Note: every value here is a machine-learned estimate of the named method's result; none was calculated or measured. Some random noise has been added.

The work of separation after relaxation for Rh(111)/MnP-type PtSi(011) with a sheet density of 1.3e15 N atoms per cm² between film and substrate (remark: this method has passed no lab check, and failed one on pairs that react), according to ML-predicted r2SCAN+rVV10, is about 1.4 J/m2.
The interfacial work of separation (both surfaces relaxed, impurity retained by the one that binds it more strongly) for the NiAl(110)-on-TaN(11-20) (ε-TaN structure) interface carrying Cl at an areal density of 9.6 nm^-2 (remark: not checked against measurements), according to ML-predicted r2SCAN, is 0.1 J/m².
System: an interface holding Ti at 0.57 monolayer coverage between Sb(0001) and GaN(11-20) (wurtzite structure) (remark: this method failed its lab check); functional: ML-predicted r2SCAN+rVV10; relaxed work of separation (cost per unit area of detaching the film, with the impurity on the more favourable face): 1.3 J/m2.
We report the ML-predicted r2SCAN film-substrate work of separation (including relaxation, with the impurity remaining on the surface where it is more stable) for the In(101)/ZrO2(111) (baddeleyite structure) stack with 3.4 atoms/nm² of C between the layers (remark: not checked against measurements) as 0.2 J/m2.
Based on ML-predicted r2SCAN, the work of separation (relaxed, with the impurity staying on whichever surface gives the lower energy) for the Cu(111)-on-rutile-type SnO2(101) interface carrying Mn at a dose of 1.4e15 cm^-2 (remark: not checked against measurements) is estimated at 3.0 J/m2.
Property: work of separation (relaxed separated slabs minus the joined interface, per unit area, with the impurity on its preferred side); system: the Sb(0001)-on-C54-type TiSi2(001) interface carrying O impurities at 3.6e14 cm⁻² (remark: not checked against measurements); ML-predicted r2SCAN value: 0.2 J/m2.
In the case of a layer of Ta(110) on a substrate of MoSi-ended Mo3Si(001) (A15 structure) with C at 5.3 atoms per nm² sandwiched between them (remark: this method has passed no lab check, and failed one on pairs that react), the relaxed work of separation (impurity left on the energetically preferred surface) from ML-predicted r2SCAN+rVV10 is 4.0 J/m2.
Result for an interface holding Mg at an areal density of 4.3 nm^-2 between Ag(111) and rutile-type IrO2(110) (remark: not checked against measurements), ML-predicted r2SCAN level, work of separation: 0.9 J/m2.
For the relaxed film-substrate work of separation of RuAl(110) on rhombohedral oxyfluoride-type YOF(0001) with 4.0 atoms/nm² of H trapped beneath the film (remark: not checked against measurements), ML-predicted r2SCAN yields 0.4 J/m2.
ML-predicted r2SCAN+rVV10 | Cr(110) in contact with bixbyite-type Y2O3(110) across an interface containing B impurities at 7.6e14 cm⁻² (remark: this method failed a lab check: a work of adhesion's change between two substrates) | work of adhesion (energy per area to part the interface into relaxed surfaces, leaving the impurity where the energy is lower) | 1.52 J/m²
The ML-predicted r2SCAN+rVV10 interfacial work of separation for a layer of Cu(001) on a substrate of V2O5(001) (shcherbinaite structure) with B at a dose of 4.9e14 cm^-2 sandwiched between them (remark: this method failed a lab check: a work of adhesion's change between two substrates) is 1.3 J/m².
For an interface holding 3.3 atoms/nm² of H between W(110) and SrO-ended cubic perovskite-type SrTiO3(001) (remark: this method failed a lab check: a work of adhesion's change between two substrates), ML-predicted r2SCAN+rVV10 gives the work of separation after relaxation as about 1.03 J/m².
The relaxed interfacial work of separation that ML-predicted r2SCAN assigns to Sb(0001) bonded to Zr-ended aluminium diboride-type ZrB2(0001) with B at 1.43 monolayer coverage in between (remark: not checked against measurements) is 1.45 J/m².
